compound & theory & remark & electron barrier [eV] \\
\hline
TiPt$_3$ contact on CdZnTe$_2$ (001) & ML-r2SCAN with HSE06 band edges & this method failed a lab check & 0.9 \\
VPt$_3$ contact on InP (001) & ML-r2SCAN with HSE06 band edges & this method failed a lab check & 0.4 \\
HfSn on Ge(001) & ML-r2SCAN with HSE06 band edges & this method failed a lab check & 0.5 \\
Y5Si3 on diamond(001) & ML-r2SCAN with HSE06 band edges & this method failed a lab check & 4.2 \\
Ti3Pd5 on diamond(110) & ML-r2SCAN with HSE06 band edges & this method failed a lab check & 4.3 \\
Hf$_2$Au contact on SiGe (110) & ML-r2SCAN with HSE06 band edges & this method failed a lab check & 0.5 \\
PdIn on AlGaAs2(110) & ML-r2SCAN with HSE06 band edges & this method failed a lab check & 1.0 \\
Mo$_3$S$_4$ contact on GaN (000$\bar{1}$) & ML-r2SCAN with HSE06 band edges & this method failed a lab check & 1.7 \\
MoRh$_3$ contact on AlP (001) & ML-r2SCAN with HSE06 band edges & this method failed a lab check & 0.8 \\
ZrVSi on SiGe(001) & ML-r2SCAN with HSE06 band edges & this method failed a lab check & 0.5 \\
Sc5Si3 on H-terminated diamond(110) & ML-r2SCAN with HSE06 band edges & this method failed a lab check & 4.7 \\
Nb$_3$Pb contact on GaAs (001) & ML-r2SCAN with HSE06 band edges & this method failed a lab check & 0.6 \\